{"compound": "orthorhombic AgZnGa2", "space_group": "Cmmm, #65", "method": "ML-r²SCAN", "intensity reflection coefficient at 650 nm [%]": 81.7}
{"compound": "tetragonal YAuNiP2", "space_group": "I-4m2, #119", "method": "ML-r²SCAN", "elastic stiffness C11 [GPa]": 198}